Machine-learning estimates, not calculations

monoclinic ZrO2 (space group P21/c), first-neighbour pair formed by Ba substituting for Zr and substitutional Al on the Zr site | surrogate HSE06 | fixed-charge binding energy for Al_Zr(0) + Ba_Zr(0) → Al_Zr–Ba_Zr(0): 1.89 eV
4H-SiC, Be on C's site next to S on C's site | ML-predicted HSE06 | binding energy (positive if they attract) (Be_C(0) + S_C(+2) → Be_C–S_C(+2)): 0.64 eV
monoclinic HfO2 (space group P21/c), Ba_Hf-Co_i pair | ML-HSE06 (remark: shallow levels aren't counted) | position of the 0/-1 level above the VBM: 3.27 eV
alpha-Al2O3 (space group R-3c), Se_O-V_O pair | ML-estimated HSE06 (remark: shallow levels aren't counted) | distance of the +3/+2 level below the conduction band: 7.13 eV